Estimates, from a fitted model

Columns: ML-estimated formation enthalpy [eV/atom]; ML-estimated melting temperature [K]
InCl3 is -1.40, 680
MnOs is -0.05, 2300
AgF6OSnTm is -2.87, 990
Cr2CoAl3 is -0.30, 1600
Ba0.3Sr0.7MnO3 is -2.58, 1800
Tl14SnPb3I24 is -0.63, 630
CBr is 0.10, 570
Pd0.99Te0.4Bi0.1525In0.4575 is -0.49, 1100
Mo1.74Pt0.26 is -0.05, 2200
Rh2VGa is -0.54, 1700
RbBrCl2 is -1.22, 430
R-3m CeOF is -4.15, 2400
EuBr3 is -2.03, 880
TiSeO is -2.18, 1500
K2Ta4O11 is -2.98, 1900
V3Ni7 is -0.15, 1600
AuSi is -0.05, 960
TlAg9S5 is -0.14, 990
Y2NiO4 is -3.10, 2200
RbH2IO is -1.26, 570
Eu2WCl2O5 is -2.87, 1500
TlCu3 (Pm-3m, cubic) is 0.08, 1000
Sm3BBr12 is -1.83, 700
DyMo2 is 0.01, 2000
Ag5In3F14 is -1.99, 840
SiIrO4 is -1.88, 1600
Ti6Zn5W2O23 is -2.64, 1600
Pbam Ni13Si4 is -0.44, 1500
PPd is -0.49, 1200
CoS0.8722Se0.0178 is -0.51, 1500
Co3AgAu is 0.14, 1300
TiCr7 is 0.01, 1900